Estimates, from a fitted model

Table. ML-estimated enthalpy of formation [eV/atom].
TlCNO [R3m, #160]: -0.41
Mg2H3Cl: -0.75
AsNO: -0.47
Sr5Ge4: -0.64
PtSi3: -0.19
Lu2PdO5: -2.7
RbPt2F5: -1.7
LiGa0.8Nd0.2Si2O6: -2.9